Approximate values: calculated results with some random noise added.

Result for diffusion of the F_O-Vac_O complex in corundum aluminium oxide (R3̄c, No. 167, q=+3) (remark: The guest and the vacancy have formal charges of one sign, so they may repel, and be kept together only by the definition), approximate DFT-HSE06 level, highest saddle-point energy for solute jumps: 1.78 eV.
The approximate DFT-HSE06 value of the E_m (3D) for migration of the Cl interstitial in zincblende indium(III) phosphide (F4̄3m, No. 216, q=-1) is about 0.72 eV.
Question: For migration of the Zn interstitial in hexagonal lanthanum(III) oxide (P3̄m1, No. 164, q=0), what is the upper limit on E_mig for 3D diffusion in approximate DFT-r2SCAN? Answer: about 1.97 eV.
For the lowest total energy found for defects 3.15 Å apart minus that of the nearest pair in the -1 charge state of Sc on the Si site paired with a Si-on-C antisite defect in 4H-silicon carbide (P6₃mc, No. 186), approximate DFT-r2SCAN yields -1.1 eV.
When ML PdS₂ contacted by Tl(0001) is treated with approximate r²SCAN+rVV10, the unrelaxed work of separation W_sep is 0.45 J m-2.
Q: What is the approximate r²SCAN+rVV10 with HSE06 band edges Schottky barrier Φ_n for Zn(0001) on SrMoO4(001) (scheelite structure)? A: about 0.84 eV.
We report the approximate DFT-r2SCAN grain boundary segregation energy for the lowest-energy site for the Pd host with Cl solute at T = 550 K as about -1.29 eV.
With approximate r²SCAN with HSE06 band edges, the Schottky barrier Φ_n for Sc3RuC4 on AlSb(001) (remark: this method failed its lab check) is about 0.59 eV.
As for Al on the Ge site in α-quartz germanium oxide (P3₁21, No. 152), the (-/0) level relative to the valence band maximum with approximate DFT-HSE06 comes out at about 1.7 eV.
The approximate HSE06+SOC data give the CBO (Al₀.₈₁₂₅Ga₀.₁₈₇₅As − GaAs) for the GaAs/Al₀.₈₁₂₅Ga₀.₁₈₇₅As interface (substrate: Al₀.₈₁₂₅Ga₀.₁₈₇₅As(001)) as about 0.3 eV.
Approximate DFT-r2SCAN ΔG_seg at grain boundaries for the Ag host with Bi solute at T = 500 K: -0.36 eV.
Going by approximate DFT-HSE06, the metastable (3+/4+) level relative to the valence band maximum for N on the O site in m-zirconium oxide should be about 1.45 eV.
The highest saddle-point energy for solute jumps that approximate DFT-r2SCAN assigns to Ag migration by the vacancy mechanism in Rh (Fm-3m, fcc, on Rh's site, paired with a vacancy of Rh) is about 0.9 eV.
The value we adopt for the approximate DFT-r2SCAN lowest total energy found for defects 4.52 Å apart minus that of the nearest pair in the -2 charge state of Te on the P site paired with a Ga vacancy defect in zincblende gallium(III) phosphide (F4̄3m, No. 216) is 0.7 eV.
For a substitutional Sn dopant paired with interstitial Cu in diamond cubic silicon, approximate DFT-HSE06 gives the complex binding energy (E_F at midgap, positive means attraction) as about 0.15 eV.
At the approximate DFT-HSE06 level, the complex binding energy (E_F at the VBM, positive means attraction) for As on Si's site next to Zn on Si's site in diamond cubic Si (Fd-3m) is 1.02 eV.
The approximate DFT-HSE06 result for the complex binding energy (E_F at midgap, positive means attraction) of C on Ge's site next to interstitial Li in diamond-cubic Ge (Fd-3m) is -0.34 eV.
